This document contains no calculations or measurements, only machine-learned estimates of what each named method would give. Some random noise has been added.

The table lists the surrogate HSE06 binding energy (cost of moving the two defects far apart, all species neutral) for crystalline InGaZnO4, with Ga and Zn ordered in rows with Se on the O sublattice sitting right next to substitutional vanadium on the Ga site as about -0.2 eV.
The surrogate HSE06 incremental interstitial binding energy for an interstitial Ag atom added to the dopant-decorated vacancy S4V in silicon (remark: all defects neutral) is 1.64 eV.
The value we adopt for the surrogate r2SCAN dopant segregation energy (positive if the dopant prefers the semiconductor interior to every interface site) of interstitial S at the buried interface of Pt (fcc)-covered Si(001) (remark: an idealized interface) is -2.6 eV.
For reference, the surrogate HSE06 pair binding energy for the C-on-O substitution directly beside N on the O sublattice in rutile TiO2 (remark: all defects neutral) is 1.90 eV.
Note that the surrogate HSE06 defect-pair binding energy for a single Pd interstitial immediately neighbouring an interstitial Cl atom in germanium (remark: all defects neutral) is 0.61 eV.
Estimated interfacial work of separation for Co(0001) on fluorite-type CeO2(111) with 3.9 O atoms per square nanometre between them (remark: this method failed a lab check: a work of adhesion's change between two substrates) (surrogate r2SCAN+rVV10): 1.1 J/m2.
[surrogate r2SCAN] The dopant segregation energy for an extra Al atom between lattice sites at the interface of Si(111) with an overlayer of Ti2Ga3 (remark: an idealized interface) is -1.82 eV.
The surrogate HSE06 number for the pair stabilization energy (energy saved by combining two neutral defects into a neutral complex) of bulk hexagonal BN with Pt at a site normally held by B sitting right next to the In_B substitutional defect is 1.28 eV.
At the surrogate r2SCAN+rVV10 level, the relaxed film-substrate work of separation for an interface holding 8.3e14 Mg atoms per square centimetre between Ga(010) and rhombohedral trifluoride-type AlF3(10-10) (remark: this method failed a lab check: a work of adhesion's change between two substrates) is about 1.09 J/m2.
Surrogate HSE06 predicts the neutral-state binding energy for interstitial Ti and Cr at an interstitial site on neighbouring sites in Si (Fd-3m) to be about 1.2 eV.
According to surrogate r2SCAN+rVV10, the relaxed work of adhesion for Os(0001) in contact with Nb2O5(110) (B-type pentoxide structure) across an interface containing 6.8 N atoms per square nanometre (remark: this method failed a lab check: a work of adhesion's change between two substrates) equals 0.93 J/m².
What does surrogate r2SCAN give for the dopant segregation energy (positive if the dopant prefers the semiconductor interior to every interface site) of the Sn_Si substitutional defect at the buried interface of FeB4-covered Si(110) (remark: an idealized interface)? -0.7 eV.
The surrogate HSE06 prediction for the incremental interstitial binding energy of germanium containing a single Mo interstitial attached to a vacancy decorated with four Zn on adjacent substitutional sites (remark: all defects neutral) is 2.0 eV.
The entry for SiGe with Sb occupying one Si site sitting right next to a single Mn interstitial (remark: all defects neutral) records the surrogate HSE06 pairwise binding energy as about 0.03 eV.
For the defect binding energy (pair and separate parts all uncharged, positive means bound) of Pt occupying one Ge site with Mn occupying one Si site as its nearest neighbour in SiGe, surrogate HSE06 yields about 0.5 eV.
Estimated segregation energy (negative when the best interface site is more stable than a site inside the semiconductor) for substitutional C on the Ge site placed at the amorphous Lu2O3-on-Ge(001) interface (remark: an idealized interface; a learned potential made the glass) (surrogate r2SCAN): -1.3 eV.
Applied to substitutional S on the Se site as a nearest neighbour of Mn substituting for Zn in ZnSe (F-43m), surrogate HSE06 gives the pairing energy (isolated neutral defects minus neutral pair, positive if bound) as 0.95 eV.
